Surrogate-model predictions

Formula; Method; Remark; Result
Y2Ti2O7(110) (Fd-3m)/BaTiO3(010) (Amm2) interface; surrogate r2SCAN+rVV10; -; separation work 1.05 J m-2
Fm-3m Au(100) on R-3m KDyS2(10-14); surrogate r2SCAN+rVV10; this method failed a lab check: work of separation; separation work 1.02 J m-2
TiSi(210) (Pnma)/LuPd(110) (Pm-3m) interface; surrogate r2SCAN+rVV10; -; separation work 2.46 J m-2
Hf2S(10-12) (P63/mmc)/CaZn2As2(10-11) (P-3m1) interface; surrogate r2SCAN+rVV10; this method failed a lab check: work of separation; separation work 1.95 J m-2
Ga2Te5(100) (I4/m)/SrZnF4(112) (I41/a) interface; surrogate r2SCAN+rVV10; -; separation work 0.36 J m-2
Mo(110) on a Ga2O3(010) (β-gallia structure) substrate; surrogate r2SCAN+rVV10; this method failed a lab check: a work of adhesion's change between two substrates; ideal work of separation (W_sep) 2.96 J m-2
FeNi(101) (P4/mmm)/ZrSiO4(100) (I41/amd) interface; surrogate r2SCAN+rVV10; this method failed a lab check: work of separation; separation work 1.12 J m-2
SrZnF4(001) (I41/a)/BaMg2As2(0001) (P-3m1) interface; surrogate r2SCAN+rVV10; -; separation work 0.83 J m-2
ThO2(110) (Fm-3m)/CaI2(0001) (P-3m1) interface; surrogate r2SCAN+rVV10; -; separation work 0.35 J m-2
Ca(001) on a RuO2(101) (rutile structure) substrate; surrogate r2SCAN+rVV10; this method has passed no lab check, and failed one on pairs that react; ideal work of separation (W_sep) 3.78 J m-2
I4/mcm Fe2B(001) on I41/a CaMoO4(001); surrogate r2SCAN+rVV10; this method failed a lab check: work of separation; separation work 1.58 J m-2
KMnF3(100) (Pm-3m)/NdS2(010) (P21/c) interface; surrogate r2SCAN+rVV10; -; separation work 0.97 J m-2
K(110) on a GeO2(101) (rutile structure) substrate; surrogate r2SCAN+rVV10; this method failed a lab check: a work of adhesion's change between two substrates; ideal work of separation (W_sep) 1.26 J m-2
LuN(100) (Fm-3m)/BaMg2Sb2(0001) (P-3m1) interface; surrogate r2SCAN+rVV10; -; separation work 0.97 J m-2
TiGa3(112) (I4/mmm)/TbHg(100) (Pm-3m) interface; surrogate r2SCAN+rVV10; -; separation work 2.75 J m-2
Fm-3m HoN(100) on R-3m NaInS2(10-14); surrogate r2SCAN+rVV10; -; separation work 0.62 J m-2
I41/amd YSi2(001) on P6/mmm HfB2(0001); surrogate r2SCAN+rVV10; -; separation work 4.33 J m-2
LaOF(100) (P4/nmm)/MoO3(100) (Pnma) interface; surrogate r2SCAN+rVV10; -; separation work 0.51 J m-2
Fm-3m ZrB12(110) on Fdd2 Y3Ge5(001); surrogate r2SCAN+rVV10; -; separation work 2.15 J m-2
FePd(101) (P4/mmm)/TaNi2(112) (I4/mmm) interface; surrogate r2SCAN+rVV10; -; separation work 4.08 J m-2
MgSe(100) (Fm-3m)/Lu2WO6(100) (P2/c) interface; surrogate r2SCAN+rVV10; -; separation work 1.06 J m-2
IrGe(011) (Pnma)/ZrS(001) (P4/nmm) interface; surrogate r2SCAN+rVV10; -; separation work 0.85 J m-2
Im-3m Ta(100) on P63/mmc Zr3Al3C5(0001); surrogate r2SCAN+rVV10; -; separation work 3.15 J m-2
WC(11-20) (P-6m2)/AuBr(001) (P42/ncm) interface; surrogate r2SCAN+rVV10; this method failed a lab check: work of separation; separation work 1.07 J m-2
MnPt(110) (P4/mmm)/Ti(10-11) (P63/mmc) interface; surrogate r2SCAN+rVV10; -; separation work 4.79 J m-2
Sn(100) on AlF3(10−10) (rhombohedral trifluoride structure); surrogate r2SCAN+rVV10; this method failed a lab check: a work of adhesion's change between two substrates; ideal work of separation (W_sep) 0.22 J m-2
R-3m Y2C(0001) on Imm2 Cu2GeTe3(101); surrogate r2SCAN+rVV10; -; separation work 2.21 J m-2
La2O3(0001) (P-3m1)/AgScSe2(10-10) (P-3m1) interface; surrogate r2SCAN+rVV10; -; separation work 1.21 J m-2
ZrSi(001) (Cmcm)/MoO2(100) (P42/mnm) interface; surrogate r2SCAN+rVV10; -; separation work 2.55 J m-2
NbAu2(11-20) (P6/mmm)/Ta2C(01-11) (P-3m1) interface; surrogate r2SCAN+rVV10; -; separation work 3.66 J m-2
CuAl2(110) (I4/mcm)/HoTe(100) (Fm-3m) interface; surrogate r2SCAN+rVV10; -; separation work 1.4 J m-2
Pm-3m VTc(100) on P41212 Ti5Si4(101); surrogate r2SCAN+rVV10; -; separation work 5.24 J m-2